Estimates for ideal, clean interfaces

{"compound": "Au(111) with a Mo3Ga(100) overlayer", "method": "surrogate r2SCAN+rVV10", "ideal work of separation (W_sep) [J/m2]": 3.08}
{"compound": "ThSe(100) with a CoGa(110) overlayer", "method": "surrogate r2SCAN+rVV10", "ideal work of separation (W_sep) [J/m2]": 2.51}